{"formula": "Cu2HgGeS4", "sg": "Pmn21", "xc": "ML-r²SCAN", "magnitude of dh [pC/N]": 0.82}
{"formula": "YScN2Au4", "sg": "R-3m", "xc": "ML-r²SCAN", "density of states at the Fermi level [per eV per atom]": 0.322}